Learned estimates of DFT results (not first-principles results):

At the ML-r2SCAN+rVV10 level, a (12-1)-oriented monoclinic AgZn2InTe4 surface (space group Pm) shows a surface energy of 0.38 J/m2.